The following values are all machine-learning estimates of the named functional's results, rather than calculations or measurements. Some random noise has been added.

Applied to platinum at an interstitial site sitting between the PtSn film and the Si (111) surface (remark: an idealized interface), ML-estimated r²SCAN gives the segregation energy (minimum dopant energy over interface sites minus its energy within the semiconductor) as -1.21 eV.
The interfacial dopant segregation energy that ML-estimated r²SCAN assigns to the tungsten interstitial at an interface site in the NbIr (relaxed from COD 2310164)/Si (100) stack (remark: an idealized interface) is -2.5 eV.
The ML-estimated r²SCAN functional places the best-site segregation energy for aluminum on a host lattice site at the interface of V2C on Si (100) (remark: an idealized interface) at -1.5 eV.
For one tantalum atom in an interstitial position at the boundary between Si (111) and a film of TiCu2Al (remark: an idealized interface), the segregation energy (energy change on moving the dopant from inside the semiconductor to its most stable interface site) at the ML-estimated r²SCAN level of theory is -3.0 eV.
Entry for a single lithium interstitial at the interface that Si (111) forms with Ti5Sn3 (remark: an idealized interface): ML-estimated r²SCAN segregation energy per atom (most stable interface position minus a position inside the semiconductor) = -0.5 eV.
For the interfacial segregation energy (energy at the preferred interface site, taking the semiconductor interior as zero) for substitutional beryllium where NiSi2 meets Ge (100) (remark: an idealized interface), the ML-estimated r²SCAN value is -1.3 eV.
Result for the GdSi2/Si (110) heterointerface hosting one zirconium atom in an interstitial position (remark: an idealized interface), ML-estimated r²SCAN level, solute segregation energy (energy with the dopant at its preferred interface site less that with it in the semiconductor): about -2.9 eV.
For the best-site segregation energy (interface minus semiconductor interior) for a single silicon atom replacing Ge where TiAl3 meets Ge (100) (remark: an idealized interface), the ML-estimated r²SCAN value is 0.1 eV.
At the ML-estimated r²SCAN level, the interface segregation energy (referenced to the dopant inside the semiconductor, negative if the best interface site attracts it) for Pb (fcc) on Si (111) with an interstitial ruthenium atom at the interface (remark: an idealized interface) is about -0.9 eV.
In the case of tellurium at a site normally held by Ge sitting between the NiSi film and the Ge (111) surface (remark: an idealized interface), the dopant segregation energy from ML-estimated r²SCAN is -2.1 eV.
For the dopant segregation energy (best interface site relative to the semiconductor interior, negative if the interface is preferred) for phosphorus on the Si sublattice where alpha-FeSi2 (tetragonal) meets SiGe (100) (remark: an idealized interface), the ML-estimated r²SCAN value is -1.3 eV.
For substitutional germanium on the Si site at the interface of Si (100) with an overlayer of TiIr (relaxed from COD 1523519) (remark: an idealized interface), we find the ML-estimated r²SCAN segregation energy (final minus initial energy as the dopant leaves the semiconductor interior for the best interface site) to be about -0.1 eV.
Question: For the Cu_i defect at the junction of Ti5Ge3 and SiGe (110) (remark: an idealized interface), what is the segregation energy (best interface site versus semiconductor bulk, negative values favour pile-up) in ML-estimated r²SCAN? Answer: -1.5 eV.
The ML-estimated r²SCAN prediction for the segregation energy (energy change on moving the dopant from inside the semiconductor to its most stable interface site) of interstitial titanium placed at the V3Si (A15)-on-SiGe (100) interface (remark: an idealized interface) is -2.4 eV.
According to ML-estimated r²SCAN, the solute segregation energy (energy with the dopant at its preferred interface site less that with it in the semiconductor) for one silver atom in an interstitial position at the interface that SiGe (100) forms with V5Si3 (remark: an idealized interface) equals -2.12 eV.
For a single zinc interstitial at the interface of Ti2N on Si (100) (remark: an idealized interface), the segregation energy (negative when the best interface site is more stable than a site inside the semiconductor) expected from ML-estimated r²SCAN is -1.7 eV.
The ML-estimated r²SCAN functional places the segregation energy (final minus initial energy as the dopant leaves the semiconductor interior for the best interface site) for sulfur at a site normally held by Si at the interface of Si (100) with an overlayer of W (bcc) (remark: an idealized interface) at -2.0 eV.
The ML-estimated r²SCAN value of the best-site segregation energy (interface minus semiconductor interior) for the niobium interstitial at the interface between HfN and Si (111) (remark: an idealized interface) is about -0.94 eV.
